Surrogate-model predictions for known or invented materials (not simulated directly).

ML-DFT-HSE06 run on HRe3Se13Ti2 (P-1) finished: predicted band gap = 1.02 eV
ML-r2SCAN+rVV10 run on a-Ga10As5S85 (remark: a learned potential made the glass) finished: elastic modulus = 13.7 GPa
ML-r2SCAN with HSE06 band edges run on AsBBa3O3 (P63/mmc), substitutional neodymium impurity at the barium site, in the growth that favours it most (remark: further charges may be stable) finished: energy of defect formation with the Fermi level at the gap centre = 0.17 eV
ML-DFT-r2SCAN run on (1 1 0)-oriented Hf4HoTi2 surface (I4/mmm) finished: r2SCAN E_ad(H2O) = -1.09 eV